Calculated results with some random noise added

With approximate HSE06, we obtain for the N_O-Nb_Zr complex in monoclinic zirconium dioxide in P21/c, #14 a binding energy (positive if they attract) (N_O(+2) + Nb_Zr(+1) → N_O–Nb_Zr(+3)) of -0.35 eV.